Estimates, from a fitted model

For each compound: ML-estimated average atomic volume [Å³]; ML-estimated θ_D [kelvins]; ML-estimated thermal expansion coefficient α [10⁻⁶/K]
Sr2Ba2HoCoO7, 15.65 350 12.0
Al3FeSe6, 23.8 250 9.5
SnH3C3N2 (No. 14), 12.84 240 24.2
B4H6Se4Tc, 14.48 230 21.2
MgWB2O7, 10.82 510 6.5
Ba2GdRuO6, 14.83 390 8.6
Sm5Sb2.55As0.45H, 25.3 230 13.0
Bi2Li0.22Cu0.78O4, 14.74 250 11.9
Eu11Mg6As12, 26.8 250 14.2
Rb2SeBr4O2, 29.3 130 43.5
NaPr2CuTe4, 30.4 180 16.4
Ca2PtCrO6, 10.98 470 10.6
AgH5C3SClN, 12.45 210 27.2
B5H4CCl2, 12.86 290 28.9
Cd4CuB4H6C2O18, 10.28 400 11.8
K2SSe3O12, 15.43 250 33.8
MgGaCu2, 14.00 320 22.3
Mg2CuRh5Si2, 13.60 400 11.3
Zn2Ge3Pb4SO15 (No. 4), 14.68 270 10.6
GdAuSeO, 18.69 200 12.9
KSmP2H4RuO7, 12.83 330 18.1
NiP4H24C6Se16N2, 15.60 200 24.8
Rb2Co3As4O12, 15.33 310 16.6
AsTeBr7, 34.0 120 31.3
Ca5Ga2Sb6, 28.9 240 15.6
NaAgCl2O4, 15.97 220 34.8
Co2TeBr2O3, 18.78 220 18.1
Na5Ca3P4HO16 (No. 15), 12.13 490 16.4
BaZrSeO5, 16.30 310 13.5
Sc2Si2S7, 21.6 340 8.8
DyCdAsO, 18.85 270 12.6
Ba3In2Bi2, 38.5 140 17.5